Surrogate-model predictions for known or invented materials

Crystal & Symmetry & Theory & Remark & Result \\
\hline
GdCo3ZnB & P6/mmm & ML-DFT-r2SCAN & - & plasma frequency 2.9 eV \\
Hf0.31Ga0.3Zn0.22In0.17O1.545 glass & - & ML-r²SCAN+rVV10 & a learned potential made the glass & formation energy -2.5 eV/atom \\
MgBr2·H2O & C2/m & ML-HSE06+D3 & - & predicted band gap 5.6 eV \\
Mg8In2SbN9 & Pmma & ML-r²SCAN, quasi-harmonic to first order & - & mean linear thermal expansion at 300 K by r2SCAN 8 10⁻⁶/K \\